Estimates, from a fitted model

compound | ML-estimated highest phonon frequency [cm⁻¹]
RbVOF4: 1039
Nd5PS2O16: 1194
Sr2Fe0.31Ni0.69TeO6: 754
Ga1.77Fe0.23O3: 768
CuO2S3: 799
NaSb2O5: 834
Sr2Ca6BeP6: 449
TbGe0.75Si0.25: 294
CeAlGe0.75Ga0.25: 351
Ba5Sr2V2W2O18: 944
Co(AgO)2 (P-3m1): 513
Sm2MnPbO6: 659
SrCu1.72Co0.03P2: 335
Sb2PbS4: 325
K2LiCo(CN)6: 2147
TiLaSbO6: 761
LaNO4: 1364
K0.11Fe0.75Mn0.25H0.15O2.05: 978
RbTe3: 159
Zr1.0104Hf0.0097Si0.3884Ge0.5825P0.0073O4: 916
Re3Sb: 206
Fe1.01S0.02Te0.98: 260
NbMo3As8: 325
TiC0.9215O0.0285 (Fm-3m): 597